{"formula": "Zr2N", "sg": "R-3m, no. 166", "xc": "ML-HSE06", "predicted band gap [eV]": 0.00}
{"formula": "HRhSeS", "sg": "P1", "xc": "ML-HSE06", "predicted band gap [eV]": 1.74}
{"formula": "Rh2SnTe", "sg": "P21, no. 4", "xc": "ML-HSE06", "predicted band gap [eV]": 0.00}
{"formula": "LiSrAl3Se6", "sg": "Cc", "xc": "ML-HSE06", "predicted band gap [eV]": 3.59}
{"formula": "Rb2BiNpTe4", "sg": "P2/m", "xc": "ML-HSE06", "predicted band gap [eV]": 1.62}
{"formula": "Al2In4Sn3Ru6O26", "sg": "P-31m", "xc": "ML-HSE06", "predicted band gap [eV]": 0.93}
{"formula": "KTl2Co3F12", "sg": "R-3m", "xc": "ML-HSE06", "predicted band gap [eV]": 3.34}
{"formula": "Mn2Sn2Ge4SeS7", "sg": "Cm, no. 8", "xc": "ML-HSE06", "predicted band gap [eV]": 1.50}
{"formula": "Ba2SCl2", "sg": "Ibam", "xc": "ML-evGW0", "predicted band gap [eV]": 5.44}
{"formula": "Ca4Sn5OF18", "sg": "Pbcm, no. 57", "xc": "ML-DD-RSH-CAM with spin-orbit coupling", "predicted band gap [eV]": 6.08}
{"formula": "C10H8Cl3NOS", "sg": "P-1, no. 2", "xc": "ML-HSE06", "predicted band gap [eV]": 4.03}
{"formula": "Mg2CdZnO4", "sg": "Pmn21, no. 31", "xc": "an ML model of an optimally tuned hybrid with spin-orbit coupling", "predicted band gap [eV]": 4.23}